Machine-learning estimates, not calculations

ML-predicted r2SCAN+rVV10 run on Fm-3m NaCl(110) on Pnma CaZrO3(001) finished: work of separation W_sep = 1 J/m2